Surrogate-model predictions

## orthorhombic CaAg(010) with a cubic LaRh2(111) overlayer
estimated r2SCAN+rVV10 results
work of separation: 1.86 J/m2

## tetragonal barium titanate (100) with a tetragonal Ga2AsP(001) [zincblende (100)] overlayer
estimated r2SCAN+rVV10 results
work of separation: 1.4 J/m2

## rhenium(0001)/N-terminated tantalum nitride (10−12) (tungsten carbide structure)
estimated r2SCAN+rVV10 results
remark: this method has passed no lab check, and failed one on pairs that react
work of separation: 3.14 J/m2

## cadmium(0001)/germanium dioxide (100) (rutile structure)
estimated r2SCAN+rVV10 results
remark: this method failed a lab check: a work of adhesion's change between two substrates
work of separation: 0.53 J/m2